amorphous Si39As9Ge12Hf40; ML-r²SCAN+rVV10 (remark: a learned potential made the glass); material density: 9.2 g/cm3
NiPd7Zn4 [P1]; ML-DFT (r2SCAN); ΔEf: -0.4 eV per atom
amorphous MgO–SiO2–Ta2O5 (50.8 mol% MgO, 41.1 mol% SiO2, 8.1 mol% Ta2O5); ML-hybrid DFT (HSE06) (remark: a learned potential made the glass); estimated Eg including tail states: 5.3 eV
Li2PdSe2 [Cmc2_1]; ML-hybrid DFT (HSE06); high-frequency dielectric constant ε∞: 7.2